Predictions of a model fitted to DFT for materials that may not exist

At the ML-r²SCAN+rVV10 level, the (131) face of HfTi2Si (Cmcm, no. 63) shows a surface formation energy of 2.41 J m⁻².

At the ML-r2SCAN meta-GGA level, Ca9Mg4Sc3 (P4/mmm) shows a bulk modulus B of 26.1 GPa.

According to ML-r²SCAN+rVV10, bilayer NbNi2S3 (remark: this method failed a lab check) has a work of separation of 0.359 J m⁻².

According to an ML model of a dielectric-dependent hybrid + spin-orbit coupling, the Ba0.5Sr0.5ZrO3/PbZr0.5Ti0.5O3 interface, pseudomorphic on Ba0.5Sr0.5HfO3(001) (remark: this method failed a lab check) has a CBM of PbZr0.5Ti0.5O3 relative to Ba0.5Sr0.5ZrO3 of -1.15 eV.

At the ML-r²SCAN+rVV10 level, a film of Ru(0001) on Si-ended Ti3SiC2(0001) (312 MAX type) (remark: this method failed a lab check) shows a work of separation of 4.85 J m⁻².

According to ML-r2SCAN meta-GGA, Zr4ScP (P4/mcc, no. 124) has a shear modulus G of 55 GPa.

According to ML-r2SCAN meta-GGA, Sc2Ta3AlZnRh24 (R-3m, no. 166) (remark: without LO-TO splitting) has a highest optical phonon frequency at Γ of 274 cm⁻¹.

According to ML-r2SCAN meta-GGA, crystalline WC/amorphous HfSiO4 (remark: a learned potential made the glass; this method failed a lab check) has an effective work function of 4.52 eV.

According to ML-HSE06 hybrid DFT, non-crystalline Si0.45Ti0.31Al0.24O1.663N0.145 (remark: a learned potential made the glass) has an estimated band gap E_g including band-tail states of 3.72 eV.

At the ML-r2SCAN meta-GGA level, BaCaLu4O8 (Pnma, no. 62) (T = 300 K) shows a lattice thermal conductivity κ_pure of isotopically pure material of 4.0 W m⁻¹ K⁻¹.

According to ML-r²SCAN+rVV10, the (031) face of Ca2AsPW4 (Pma2, no. 28) has a surface formation energy of 1.63 J m⁻².

At the ML-HSE06 + spin-orbit coupling level, the In0.0625Al0.8125Ga0.125As0.9375Sb0.0625/AlGaAs (Al content 50%) interface, pseudomorphic on In0.4375Ga0.5625P(001) (remark: this method failed a lab check) shows a CBM of Al0.5Ga0.5As relative to In0.0625Al0.8125Ga0.125As0.9375Sb0.0625 of 0.22 eV.